| compound | space group | system | functional | remark | result |
|---|---|---|---|---|---|
| BaLu2PtO5 | P4/mbm | - | ML-r2SCAN meta-GGA | - | κ$_L$ (avg., isotopically pure, 300 K, r2SCAN-BTE) 3.2 W/(m K) |
| SiSe2 | P-3m1 | Sn on Se's site | ML-HSE06 hybrid DFT | further charges may be stable | trap level E$_t$ − E$_v$ (0/-) 1.1 eV |
| Lu$_3$Si$_5$/aluminum nitride (0001) Schottky contact | - | - | ML-r2SCAN meta-GGA | - | specific interface energy γ$_i$ 1.3 J m-2 |
| K$_{0.5}$Na$_{0.5}$Nb$_{0.5}$Sb$_{0.5}$O$_3$/potassium tantalate heterostructure, pseudomorphic on SrSnO$_3$(001) | - | - | an ML model of a dielectric-dependent hybrid + SOC | this method failed a lab check | valence band offset of K$_{0.5}$Na$_{0.5}$Nb$_{0.5}$Sb$_{0.5}$O$_3$ with respect to KTaO$_3$ -0.2 eV |
| orthorhombic Ba$_4$LaMgCu$_6$Au$_6$ | Cmcm, no. 63 | (001) slab | ML-r2SCAN meta-GGA | - | work function Φ 2.8 eV |
| monoclinic Pd$_8$AgAu$_2$ | C2/m, no. 12 | (51$\bar{1}$) slab | ML-r2SCAN meta-GGA | - | work function Φ 5.2 eV |
| monoclinic Ba$_2$K$_2$Te$_2$S | C2/m, no. 12 | - | ML-r2SCAN+rVV10 | - | average electron effective mass 0.5 mₑ |
| amorphous SiAsSeS (atomic ratio Si:As:Se:S = 12:38:33:17) | - | - | ML-r2SCAN+D3 | a learned potential made the glass | estimated band gap excluding tail states 1.9 eV |
| Cr2Ir3Si5 | Imm2 | - | ML-r2SCAN meta-GGA | - | compression modulus 194 GPa |
| TaNb2Ni9P6 | P3m1 | (11-20) surface | ML-r2SCAN meta-GGA | - | E$_{surf}$ 1.8 J m-2 |
| trigonal Ni$_2$Ga$_3$ | P$\bar{3}$m1, no. 164 | - | ML-r2SCAN meta-GGA | - | orientation-averaged linear expansion coefficient α(300 K) 13 10⁻⁶/K |
| Ba5Ta5Sn | P-6m2 | (10-10) surface | ML-RPBE | - | OH adsorption energy (RPBE) -1.9 eV |
| triclinic GaSbTeS$_2$ | P$\bar{1}$, no. 2 | - | ML-r2SCAN+rVV10 | without LO-TO splitting | highest-frequency Γ mode without LO–TO splitting 356 1/cm |
| copper(001) coating on lanthanum oxybromide (001) (matlockite type) | - | - | ML-r2SCAN+rVV10 | this method failed a lab check | ideal work of separation (W$_{sep}$) 0.4 J m-2 |
| monoclinic ZrTa$_6$Pt$_4$C$_5$ | P2/m, no. 10 | (001) slab | ML-r2SCAN meta-GGA | - | DFT-r2SCAN adsorption energy of atomic sulfur -1.1 eV |
| Lu5PrN6 | C2/m | S on N's site, in the growth that favours it most | ML-r2SCAN with HSE06 band edges | further charges may be stable | formation energy for E$_F$ in the middle of the band gap 0.4 eV |
| 1L-SnS$_2$ supported on indium(001) | - | - | ML-r2SCAN+rVV10 with HSE06 band edges | this method failed a lab check | n-type SBH 0.2 eV |
| cubic AuBr | F$\bar{4}$3m, no. 216 | - | ML-DD-r2SCANH with spin-orbit coupling | - | estimated VBM–CBM gap 2.1 eV |
| rhombohedral K$_2$NbSbO$_2$ | R3, no. 146 | - | ML-r2SCAN+rVV10 | without LO-TO splitting | highest-frequency Γ mode without LO–TO splitting 738 1/cm |
| CsTlMgBr6 | P312 | Br on Cs's site | ML-r2SCAN+rVV10 with HSE06 band edges | further charges may be stable | trap level E$_t$ − E$_v$ (+/0) 1.0 eV |
| Sr3Ir on amorphous HfSiO4 | - | - | ML-r2SCAN meta-GGA | a learned potential made the glass | unrelaxed W$_{sep}$ 2.3 J m-2 |
| rhombohedral Ta$_4$TiNb$_4$BiSbPd | R3, no. 146 | (02$\bar{2}$1) slab | ML-r2SCAN+rVV10 | - | work function Φ 3.9 eV |
| hexagonal Y$_{10}$Ga$_3$Bi$_3$ | P$\bar{6}$2m, no. 189 | - | ML-r2SCAN meta-GGA | - | formation energy from the elements -0.8 eV/atom |
| orthorhombic Gd$_2$ZrO$_5$ | Cmcm, no. 63 | (110) slab, from the bulk band edges | ML-HSE06 hybrid DFT | - | E$_{vac}$ − E$_{VBM}$ 6.6 eV |
| orthorhombic La$_2$OTe$_2$ | Pnma, no. 62 | - | ML-r2SCAN meta-GGA | - | effective hole mass 0.8 mₑ |
| Er2Pt on InGaP2(110) | - | - | ML-r2SCAN with HSE06 band edges | this method failed a lab check; 4f levels left out | n-type SBH 0.7 eV |
| orthorhombic K$_2$Eu$_3$In$_5$I$_{13}$ | Cmcm, no. 63 | - | ML-r2SCAN+rVV10 | - | formation energy from the elements -1.2 eV/atom |
| amorphous Mg40Sc36Si24 oxynitride with 37% N | - | - | an ML model of a learned potential | - | density 3.3 g/cm3 |
| monoclinic Ni(AlO)$_2$(PO$_4$)$_2$ | P2$_1$/c, no. 14 | - | ML-r2SCAN+U | without LO-TO splitting | highest-frequency Γ mode without LO–TO splitting 1255 1/cm |
| lead chloride (100)/titanium monosilicide (001) | - | - | ML-r2SCAN+rVV10 | this method failed a lab check | separation work 1.0 J m-2 |
| tetragonal Ni$_2$Si$_3$P | P$\bar{4}$m2, no. 115 | - | ML-r2SCAN meta-GGA | - | shear modulus G 55 GPa |
| CuAu(101) coating on yttrium tantalate ($\bar{1}$11) (M′-fergusonite type) | - | - | ML-r2SCAN+rVV10 | this method failed a lab check | ideal work of separation (W$_{sep}$) 0.7 J m-2 |